Mg (No. 139), single calcium impurity atom by ML-r²SCAN -> heat of solution with respect to the pure elemental solute 0.16 eV
gamma-Ni, single phosphorus impurity atom by ML-r²SCAN -> heat of solution with respect to the pure elemental solute -0.93 eV
fcc Ag, single nickel impurity atom by ML-r²SCAN -> heat of solution with respect to the pure elemental solute 0.94 eV
A15 W, single ruthenium impurity atom by ML-r²SCAN -> heat of solution with respect to the pure elemental solute 0.11 eV
fcc Cu, single nitrogen impurity atom by ML-r²SCAN -> heat of solution with respect to the pure elemental solute 2.05 eV
Rh (Im-3m), dilute Ag solute by ML-r²SCAN -> heat of solution with respect to the pure elemental solute 1.11 eV
fcc Au, single germanium impurity atom by ML-r²SCAN -> heat of solution with respect to the pure elemental solute 0.65 eV